compound  symmetry  functional  remark  predicted energy band gap [eV]
Ca23SnW7PoO48  No. 2  ML-hybrid DFT (HSE06)  -  2.7
MgTiVO4  No. 91  ML-hybrid DFT (HSE06)  -  1.8
CoRhWPd  No. 111  ML-hybrid DFT (HSE06)  -  0.0
Rb4U3SnN8  No. 5  ML-hybrid DFT (HSE06)  -  1.9
Ca4ZnSn2  No. 166  ML-hybrid DFT (HSE06)  -  0.0
C13H18N2OS  No. 9  ML-hybrid DFT (HSE06)  -  4.2
Mg4Cr3Mo5Se9S6O3  No. 156  ML-hybrid DFT (HSE06)  -  0.7
CsRb5BaSi8Te20  P1  ML-hybrid DFT (HSE06)  -  2.1
BaPdPtSn  No. 160  ML-G0W0 with spin-orbit coupling  -  0.6
Y2Fe3Rh3O12  No. 12  ML-hybrid DFT (HSE06)  -  2.4
InPS  Pnma  ML-hybrid DFT (HSE06)  -  1.5
LiMgAs  R3m  ML-hybrid DFT (HSE06)  -  1.9
LuBiI6  No. 5  ML-hybrid DFT (HSE06)  -  3.5
Li6GdInS6  No. 12  ML-G0W0 with spin-orbit coupling  -  3.8
BaDyTiInP2O11  No. 12  ML-GW (G₀W₀@r²SCAN)  4f levels left out  5.7
PrHfGaO5  No. 71  ML-hybrid DFT (HSE06)  4f levels left out  5.1
FeSi7F6  No. 160  ML-hybrid DFT (HSE06)  -  1.8
Ca2Fe3  No. 162  ML-HSE06 with spin-orbit coupling  -  0.0
RbKPbGeBr2Cl4  No. 11  ML-G0W0 with spin-orbit coupling  -  4.0
Ni2WO5  No. 62  ML-hybrid DFT (HSE06)  -  3.7
SrGa2O4  No. 65  ML-G0W0 with spin-orbit coupling  -  5.2
InBiSe2  No. 62  ML-DD-r²SCANH with spin-orbit coupling  -  1.0
SrCaSi  No. 62  ML-DD-RSH-CAM with spin-orbit coupling  -  0.8
Ba2SnSe2S2  No. 11  ML-hybrid DFT (HSE06)  -  2.6
Ra2OTe  No. 176  an ML model of an optimally tuned hybrid with spin-orbit coupling  -  3.1
CuTaO3  No. 12  ML-HSEsol  -  3.1
Cd(AsF6)2  P-1  ML-hybrid DFT (HSE06)  -  7.1
Hf7Al4CoSi6Rh3  No. 2  ML-hybrid DFT (HSE06)  -  0.0
Bi2BeTaVO9  Cm  ML-hybrid DFT (HSE06)  -  3.4
BaLaAuTeS2  Cmcm  ML-evGW0  -  2.3
CsYTe3O8  No. 156  ML-hybrid DFT (HSE06)  -  4.0
Sn5V3O12(O2)  P21/m  ML-hybrid DFT (HSE06)  -  0.7